Estimates for ideal, clean interfaces

P2₁/m Pt₆Si₅ (001) on an I4/mmm diplatinum silicide (101) substrate
functional: ML-predicted r2SCAN+rVV10
work of separation: 2.8 J/m2

Ti-ended pentatitanium trisilicide (0001)/iridium (001) interface
functional: ML-predicted r2SCAN+rVV10
remark: this method has passed no lab check, and failed one on pairs that react
work of separation: 5.4 J/m2

Cmcm yttrium monosilicide (001) on a Pm3̄m rubidium auride (110) substrate
functional: ML-predicted r2SCAN+rVV10
remark: this method failed a lab check: work of separation
work of separation: 1 J/m2

Cmcm ZrSi(001) on P2/c ScTaO4(110)
functional: ML-predicted r2SCAN+rVV10
remark: this method failed a lab check: work of separation
work of separation: 1.5 J/m2

I4₁/amd dimolybdenum nitride (101) on a R3̄m RbNdSe₂ (101̄4) substrate
functional: ML-predicted r2SCAN+rVV10
remark: this method failed a lab check: work of separation
work of separation: 1.7 J/m2

Fd3̄m HfW₂ (100) on a Fd3̄m YRh₂ (110) substrate
functional: ML-predicted r2SCAN+rVV10
work of separation: 4.9 J/m2

Fm3̄m yttrium dihydride (111) on a P6₃/mmc nickel antimonide (101̄0) substrate
functional: ML-predicted r2SCAN+rVV10
work of separation: 1.3 J/m2

P4/mmm TiAlN₂ (001) [rock salt (100)] on a P3̄m1 SrMg₂Bi₂ (0001) substrate
functional: ML-predicted r2SCAN+rVV10
remark: this method failed a lab check: work of separation
work of separation: 1 J/m2

P3̄m1 tantalum hemicarbide (0001) on an I222 Ag₂BaSnS₄ (010) substrate
functional: ML-predicted r2SCAN+rVV10
remark: this method failed a lab check: work of separation
work of separation: 2.7 J/m2

P63/mmc WB2(0001) on Pnma BaSi2O5(100)
functional: ML-predicted r2SCAN+rVV10
remark: this method failed a lab check: work of separation
work of separation: 0.3 J/m2

P4132 Ta3Al2C(100) on R-3c Al2O3(01-12)
functional: ML-predicted r2SCAN+rVV10
remark: this method failed a lab check: work of separation
work of separation: 1.9 J/m2

Pnma tin selenide (100) on a R3̄c lanthanum aluminate (0001) substrate
functional: ML-predicted r2SCAN+rVV10
work of separation: 0.6 J/m2

Pa3̄ ruthenium diselenide (100) on a Pm3̄m potassium manganese fluoride (100) substrate
functional: ML-predicted r2SCAN+rVV10
work of separation: 0.7 J/m2

palladium monosilicide (111)/calcium (111) interface
functional: ML-predicted r2SCAN+rVV10
remark: this method has passed no lab check, and failed one on pairs that react
work of separation: 2.4 J/m2

I4/m Ta4N5(001) on Pm-3n V3Sb(100)
functional: ML-predicted r2SCAN+rVV10
work of separation: 3.3 J/m2

I4/mmm In(001) on Pbam Y4C5(110)
functional: ML-predicted r2SCAN+rVV10
work of separation: 1.4 J/m2

Pnma platinum silicide (011) on a Cmcm BaPdS₂ (010) substrate
functional: ML-predicted r2SCAN+rVV10
remark: this method failed a lab check: work of separation
work of separation: 1.6 J/m2

P4₂/mnm zinc fluoride (110) on a F4̄3m cadmium selenide (110) substrate
functional: ML-predicted r2SCAN+rVV10
work of separation: 0.4 J/m2

Fm-3m VN(100) on Pmmn RuB2(110)
functional: ML-predicted r2SCAN+rVV10
work of separation: 2 J/m2

Pm-3m TiRe(100) on Pca21 PtGeSe(100)
functional: ML-predicted r2SCAN+rVV10
remark: this method failed a lab check: work of separation
work of separation: 3.4 J/m2

I4/mcm pentatantalum trisilicide (110) on an Im3̄m Ir₃Ge₇ (110) substrate
functional: ML-predicted r2SCAN+rVV10
work of separation: 3.8 J/m2

P6₃/mmc lutetium (101̄0) on a R3m Sb₂TeSe₂ (0001) substrate
functional: ML-predicted r2SCAN+rVV10
remark: this method failed a lab check: work of separation
work of separation: 2.4 J/m2

lanthanum indate (100)/barium (110) interface
functional: ML-predicted r2SCAN+rVV10
remark: this method failed a lab check: a work of adhesion's change between two substrates
work of separation: 1.8 J/m2

P6₃/mmc strontium (0001) on a Pnma iridium monosilicide (101) substrate
functional: ML-predicted r2SCAN+rVV10
work of separation: 2.3 J/m2

P4₁2₁2 tellurium dioxide (110) on an Immm K₂PtS₂ (001) substrate
functional: ML-predicted r2SCAN+rVV10
work of separation: 0.8 J/m2

P4₂/n Zr₃Si (100) on a P6₃mc molybdenum mononitride (101̄0) substrate
functional: ML-predicted r2SCAN+rVV10
work of separation: 3.9 J/m2

I4/mmm tungsten disilicide (001) on a P6₃/mmc tungsten disulfide (0001) substrate
functional: ML-predicted r2SCAN+rVV10
remark: this method failed a lab check: work of separation
work of separation: 0.5 J/m2

Fm3̄m titanium carbide (100) on a P6/mmm aluminum diboride (0001) substrate
functional: ML-predicted r2SCAN+rVV10
work of separation: 2.5 J/m2

P4/mmm MnGa (001) on a Pm3̄m ScPt₃ (110) substrate
functional: ML-predicted r2SCAN+rVV10
work of separation: 4.6 J/m2

Pnma titanium monoboride (001) on an I4/mmm NbPd₃ (001) substrate
functional: ML-predicted r2SCAN+rVV10
work of separation: 4.7 J/m2

Immm RbO (001) on a Fd3̄m magnesium orthogermanate (110) substrate
functional: ML-predicted r2SCAN+rVV10
work of separation: 1 J/m2

P42/mnm IrO2(101) on P63/mmc Ti2AlC(0001)
functional: ML-predicted r2SCAN+rVV10
work of separation: 6.6 J/m2